Please note that all values here are machine-learned estimates of the indicated method's results, not actual calculations or measurements. Some random noise has been added.

We consider the vacancy-centred NBi3V cluster in diamond cubic Si (Fd-3m), for which the surrogate HSE06 total complex binding energy (summed formation energies of the neutral constituents minus that of the neutral cluster) is 7.5 eV.
Surrogate HSE06 binding energy for neutral defects (energy released on pairing) for Au on Si's site next to Zn on Si's site in diamond cubic Si (Fd-3m): 1.2 eV.
The surrogate HSE06 prediction for the Eb (energy released on pairing) for neutral defects of the Au(i)-O(i) complex in zinc blende Si0.5Ge0.5 (F-43m, an ordered alloy) is about 0.78 eV.
The surrogate HSE06 result for the incremental interstitial binding energy of the vacancy-centred C4V cluster in diamond cubic Si (Fd-3m) after capturing interstitial W (remark: all defects neutral) is about 2.8 eV.
The binding energy (neutral defects, positive if bound) obtained with surrogate HSE06 for a complex of silicon-site tin and germanium-site boron in zinc blende GeSi (F$\bar{4}$3m, No. 216, an ordered alloy) is 0.0 eV.
Surrogate HSE06 E_b (neutral defects, positive = bound) for Mg on Si's site next to interstitial S in zinc-blende SiGe (F-43m, an ordered alloy): about 1.3 eV.
The table lists the surrogate HSE06 E_b (positive if bound) for neutral defects for the W_i–Bi_Ge pair in Ge as -0.1 eV.
The entry for interstitial Au next to interstitial Mo in diamond-cubic Ge (Fd-3m) records the surrogate HSE06 binding energy (positive if they attract) (between neutral defects) as 1.0 eV.
For the B interstitial next to the Mo interstitial (Bᵢ–Moᵢ) in germanium, the surrogate HSE06 binding energy (positive if they attract) (between neutral defects) is about 2.41 eV.
Our surrogate HSE06 estimate of the E_bind for neutral defects (positive if bound) for the complex formed by gold at an interstitial site and carbon at an interstitial site in zincblende SiGe (an ordered alloy) is 1.3 eV.
The surrogate HSE06 value of the binding energy Eb (neutral defects, positive means attraction) for a nearest-neighbor Co(Ge)–Mn(i) pair in Ge is 1.9 eV.
In the surrogate HSE06 description of a H_i-Pd_Si pair in zinc-blende Si0.5Ge0.5 (alloy with ordered site occupancy), the E_bind for neutral defects (> 0 is attractive) is 2.1 eV.
For the pairing energy (> 0 is attractive) for neutral pair from neutral constituents of a Pt–C defect pair (Pt_{Ge}–C_{Ge}) in diamond-cubic germanium, surrogate HSE06 yields about 0.34 eV.
